All values below are estimates from a machine-learned model of what the named method would give, not calculations or measurements. Some random noise has been added.

The estimated r2SCAN result for the segregation energy per atom (most stable interface position minus a position inside the semiconductor) of S substituting for Si at the plane of contact between Re and Si(110) (remark: an idealized interface) is about -2.5 eV.
Note on one Pt atom in an interstitial position at the interface of Si(001) with an overlayer of Nb3Ge (A15) (remark: an idealized interface): dopant segregation energy with estimated r2SCAN is -3.5 eV.
For a system consisting of the W_i defect at the interface of Lu on SiGe(001) (remark: an idealized interface), the estimated r2SCAN interface segregation energy (referenced to the dopant inside the semiconductor, negative if the best interface site attracts it) is about -1.86 eV.
Estimated interface segregation energy (lowest-energy interface site minus semiconductor bulk site) for Te substituting for Ge in the interfacial region of YPd3/Ge(001) (remark: an idealized interface) (estimated r2SCAN): about -2.2 eV.
The table lists the estimated r2SCAN segregation energy (final minus initial energy as the dopant leaves the semiconductor interior for the best interface site) for the S_i defect at the Si(111) face beneath a layer of Nb3Ga (relaxed from COD 1522559) (remark: an idealized interface) as about -2.1 eV.
Estimated r2SCAN predicts the segregation energy (energy change on moving the dopant from inside the semiconductor to its most stable interface site) for the C_i defect placed at the amorphous Ho2Si2O7-on-Si(001) interface (remark: an idealized interface; a learned potential made the glass) to be -0.4 eV.
Entry for an interface between Ni3Si and Ge(001) containing substitutional Bi (remark: an idealized interface): estimated r2SCAN segregation energy (minimum dopant energy over interface sites minus its energy within the semiconductor) = -1.46 eV.
Estimated r2SCAN interfacial segregation energy (energy at the preferred interface site, taking the semiconductor interior as zero) for Sb at a site normally held by Si at the interface that Si(110) forms with NbH2 (relaxed from COD 9009022) (remark: an idealized interface): -0.9 eV.
Q: What is the estimated r2SCAN segregation energy (dopant energy at the best interface site minus that inside the semiconductor) for a single vanadium interstitial at the interface of Ge(110) with an overlayer of Co (remark: an idealized interface)? A: -4.8 eV.
The estimated r2SCAN interfacial segregation energy (energy at the preferred interface site, taking the semiconductor interior as zero) for a single Sb atom replacing Si at the junction of Zr3Au (relaxed from COD 1510331) and Si(110) (remark: an idealized interface) is about -1.0 eV.
The estimated r2SCAN segregation energy for substitutional Se at the Si(110) face beneath a layer of V3Si (A15) (remark: an idealized interface) is about -1.7 eV.
With the estimated r2SCAN functional, the segregation energy (best interface site versus semiconductor bulk, negative values favour pile-up) for Zn on a host lattice site at the boundary between Si(001) and a film of Ba (remark: an idealized interface) works out to -1.4 eV.
For Te occupying one Si site at the interface of Si(111) with an overlayer of La (remark: an idealized interface), estimated r2SCAN gives the dopant segregation energy as about -1.2 eV.
Estimated r2SCAN | one C atom in an interstitial position placed at the Au-on-Ge(111) interface (remark: an idealized interface) | segregation energy per atom (most stable interface position minus a position inside the semiconductor) | -1.6 eV
Here the segregation energy (best interface site versus semiconductor bulk, negative values favour pile-up) for a single S atom replacing Si at the interface of Si(001) with an overlayer of PdGa (remark: an idealized interface) is given by estimated r2SCAN as -2.2 eV.
When a single C atom replacing Si at the interface between amorphous Hf2La2O7 and Si(001) (remark: an idealized interface; a learned potential made the glass) is treated with estimated r2SCAN, the interface segregation energy is about -1.41 eV.
For interstitial Sc at the interface that Si(110) forms with PtGe2 (remark: an idealized interface), we find the estimated r2SCAN segregation energy (best interface site versus semiconductor bulk, negative values favour pile-up) to be -3.7 eV.
According to estimated r2SCAN, the bulk-to-interface transfer energy (dopant energy at the best interface site minus that in the semiconductor) for Ru at an interstitial site placed at the amorphous Sc2O3-on-Si3Ge(001) interface (remark: an idealized interface; a learned potential made the glass) equals -1.48 eV.
